Output of a DFT surrogate

Calculations on monoclinic Cs2CeCl4Br2 (space group C2/m) with ML-r²SCAN+rVV10 yield an effective hole mass of 3.04 m_0. Calculations on Cs$_{2}$SrCdBr$_{6}$ (space group C2/m) with ML-r²SCAN+rVV10 yield an effective hole mass of 2.23 m_0. With ML-r²SCAN, we obtain for Cs$_{3}$KLa$_{6}$W$_{2}$O$_{18}$ (space group C2) an effective hole mass of 8.3 m_0. Calculations on Sn$_{11}$H$_{13}$Cl$_{5}$O$_{4}$ (space group P2$_{1}$) with ML-r²SCAN+rVV10 yield an effective hole mass of 2.79 m_0. Calculations on B$_{2}$O$_{3}$ (space group C2/m) with ML-r²SCAN, averaged at 300 K, over all directions yield an average hole effective mass of 3.8 m_0. Calculations on B4As3P (space group I4/m) with ML-HSE06 with spin-orbit coupling where it matters, averaged at 300 K, over all directions yield a direction-averaged hole mass from HSE06 of 0.33 m_0. Calculations on Ba$_{2}$Mg$_{3}$O$_{5}$ (space group Cmcm) with ML-r²SCAN yield an effective hole mass of 2.30 m_0. With ML-r²SCAN+U, we obtain for In$_{4}$Ni$_{3}$Ge$_{3}$Bi$_{2}$O$_{18}$ (space group Cm) an effective hole mass of 5.7 m_0. Calculations on Mg2CdCl6 (space group C2/m) with ML-r²SCAN+rVV10 yield an effective hole mass of 2.16 m_0. Calculations on SrSeO$_{3}$ (space group R3c) with ML-r²SCAN yield an effective hole mass of 1.80 m_0. Calculations on SrAl$_{4}$O$_{6}$ (space group P-31c) with ML-r²SCAN yield an effective hole mass of 1.46 m_0. With ML-r²SCAN+U, we obtain for KCdCl3 (space group P63/mmc) an effective hole mass of 2.32 m_0. Calculations on CaGa$_{6}$Te$_{5}$PdSe$_{3}$ (space group P-1) with ML-r²SCAN+rVV10 yield an effective hole mass of 0.73 m_0. Calculations on LiCrO3Cl (space group P21/c) with ML-r²SCAN yield an effective hole mass of 10.4 m_0. Calculations on KLaAgTe$_{3}$PS$_{2}$ (space group Cm) with ML-r²SCAN+rVV10 yield an effective hole mass of 0.65 m_0. Calculations on Ca$_{2}$HfWO$_{6}$ (space group Cm) with ML-r²SCAN+U yield an effective hole mass of 5.4 m_0. Calculations on Sr$_{3}$TiO$_{5}$ (space group Pmmn) with ML-r²SCAN yield an effective hole mass of 2.04 m_0. With ML-r²SCAN+rVV10, we obtain for Ba$_{4}$Bi$_{2}$Sb$_{2}$P$_{2}$S$_{7}$ (space group Pnma) an effective hole mass of 1.21 m_0. Calculations on orthorhombic ErGeO3 (space group Pnma) with ML-r²SCAN+U yield an effective hole mass of 1.59 m_0. Calculations on Ac$_{4}$Zn$_{3}$Sb$_{2}$Se$_{12}$ (space group I-43m) with ML-r²SCAN yield an effective hole mass of 1.67 m_0. Calculations on C$_{6}$H$_{8}$BrNO (space group P2$_{1}$/c) with ML-r²SCAN+rVV10 yield an effective hole mass of 6.3 m_0. Calculations on Ag$_{2}$NiSnF$_{8}$ (space group P2/m) with ML-r²SCAN+U+rVV10 yield an effective hole mass of 7.5 m_0. Calculations on Bi$_{3}$ScTe$_{6}$ (space group R-3m) with ML-r²SCAN+rVV10 yield an effective hole mass of 0.52 m_0. Calculations on AlAgSe$_{5}$S$_{3}$ (space group I2$_{1}$2$_{1}$2$_{1}$) with ML-r²SCAN yield an effective hole mass of 1.72 m_0. With ML-r²SCAN+rVV10, we obtain for NaLiBi$_{2}$Se$_{4}$ (space group P2/m) an effective hole mass of 0.61 m_0. Calculations on CaY$_{3}$Si$_{4}$O$_{12}$ (space group P1) with ML-r²SCAN+U yield an effective hole mass of 4.1 m_0. Calculations on Rb$_{3}$AsS$_{4}$ (space group Pnma) with ML-r²SCAN yield an effective hole mass of 4.6 m_0. Calculations on RbNaSeF$_{6}$ (space group P312) with ML-r²SCAN yield an effective hole mass of 24.2 m_0. With ML-HSE06 with spin-orbit coupling where it matters, averaged at 300 K, over all directions, we obtain for Al$_{3}$GaBAs$_{3}$P$_{2}$ (space group P-4m2) a direction-averaged hole mass from HSE06 of 0.44 m_0. Calculations on natrotantite (Na$_{2}$Ta$_{4}$O$_{11}$) with ML-r²SCAN+rVV10, without spin-orbit coupling, averaged at 300 K, over all directions yield an average hole effective mass of 3.23 m_0. With ML-HSE06 with spin-orbit coupling where it matters, averaged at 300 K, over all directions, we obtain for Pb3CrN4 (space group I-43m) a direction-averaged hole mass from HSE06 of 0.83 m_0. With ML-r²SCAN, we obtain for Y2TiSiO7 (space group Fd-3m) an effective hole mass of 1.75 m_0.